the R-3m RbLaS2(0001)/Fd-3m silicon(111) interface, lattice match 2 was studied in ML-r²SCAN+rVV10 (remark: this method failed a lab check), where its W_sep equals 0.34 J/m^2.
Within ML-r²SCAN+rVV10, the Im-3m tungsten(100)/P3_121 germanium dioxide (10-11) interface (remark: this method failed a lab check) is found to have a W_sep of 3.40 J/m^2.
Within ML-r²SCAN+rVV10, the Pbcn ditungsten carbide (010)/Cmc2_1 Bi2GeO5(110) interface, lattice match 2 (remark: this method failed a lab check) is found to have a W_sep of 2.75 J/m^2.
Within ML-r²SCAN+rVV10, the Pm-3m ZrRu(110)/P6_3/mmc vanadium aluminum carbide (0001) interface (remark: this method failed a lab check) is found to have a W_sep of 4.91 J/m^2.
Within ML-r²SCAN+rVV10, the I4/mmm zirconium dihydride (101)/P4_2/mnm zinc fluoride (100) interface (remark: this method failed a lab check) is found to have a W_sep of 1.36 J/m^2.
the P6/mmm YGa2(0001)/R-3m thallium bismuth telluride (10-14) interface was studied in ML-r²SCAN+rVV10 (remark: this method failed a lab check), where its W_sep equals 2.09 J/m^2.
I4/mmm Ba2PbO4(001) on I4/mmm Ba2HfS4(001) was studied in ML-r²SCAN+rVV10 (remark: this method failed a lab check), where its W_sep equals 0.80 J/m^2.
Within ML-r²SCAN+rVV10, the P6_3/mmc rhenium(0001)/R-3m RbPrSe2(10-14) interface (remark: this method failed a lab check) is found to have a W_sep of 1.28 J/m^2.
P63/mmc NiSb(10-11) on P-3m1 CaO2H2(0001) was studied in ML-r²SCAN+rVV10 (remark: this method failed a lab check), where its W_sep equals 0.60 J/m^2.
Pm-3m TmIn3(100) on C2/m Ga2O3(100) was studied in ML-r²SCAN+rVV10 (remark: this method failed a lab check), where its W_sep equals 1.47 J/m^2.
Within ML-r²SCAN+rVV10, the C2/c magnesium metagermanate (110)/R-3m thallium antimony telluride (10-14) interface (remark: this method failed a lab check) is found to have a W_sep of 0.46 J/m^2.
Within ML-r²SCAN+rVV10, P63/mmc WS2(0001) on Fm-3m RbCl(100) (remark: this method failed a lab check) is found to have a W_sep of 0.24 J/m^2.
Within ML-r²SCAN+rVV10, Pnma Sr3GeO(010) on R-3m Ba2NF(10-14) (remark: this method failed a lab check) is found to have a W_sep of 1.01 J/m^2.
P63/mmc Co(0001) on P42/mnm MgF2(100) was studied in ML-r²SCAN+rVV10 (remark: this method failed a lab check), where its W_sep equals 0.45 J/m^2.
Within ML-r²SCAN+rVV10, the P2_1/c bismuth oxide (010)/Pnnm nickel diantimonide (101) interface (remark: this method failed a lab check) is found to have a W_sep of 0.58 J/m^2.
I-42d CuGaS2(110) on Cmc21 Ge2ON2(110) was studied in ML-r²SCAN+rVV10 (remark: this method failed a lab check), where its W_sep equals 1.18 J/m^2.
Within ML-r²SCAN+rVV10, the P-4m2 CdZnTe2(100) [zincblende (110)]/Im-3m molybdenum(100) interface (remark: this method failed a lab check) is found to have a W_sep of 2.24 J/m^2.
Within ML-r²SCAN+rVV10, the P6_3/mmc magnesium(0001)/Fm-3m cesium tellurium chloride (100) interface (remark: this method failed a lab check) is found to have a W_sep of 0.12 J/m^2.
the Fm-3m copper(110)/I-4 CZTS(001) interface, lattice match 2 was studied in ML-r²SCAN+rVV10 (remark: this method failed a lab check), where its W_sep equals 1.95 J/m^2.
Fm-3m NaBr(100) on Fm-3m RbF(100), fit 2 was studied in ML-r²SCAN+rVV10 (remark: this method failed a lab check), where its W_sep equals 0.23 J/m^2.
the Pm-3m cesium auride (110)/P4mm lead titanate (100) interface was studied in ML-r²SCAN+rVV10 (remark: this method failed a lab check), where its W_sep equals 0.80 J/m^2.
Pmn21 Cu2MgSiSe4(010) on Fm-3m Co(100) was studied in ML-r²SCAN+rVV10 (remark: this method failed a lab check), where its W_sep equals 1.65 J/m^2.
Within ML-r²SCAN+rVV10, the Fm-3m scandium monoselenide (100)/Fm-3m zirconia(110) interface (remark: this method failed a lab check) is found to have a W_sep of 1.29 J/m^2.
the Pm-3m scandium trialuminide (100)/P4/nmm barium hydride iodide (001) interface was studied in ML-r²SCAN+rVV10 (remark: this method failed a lab check), where its W_sep equals 0.38 J/m^2.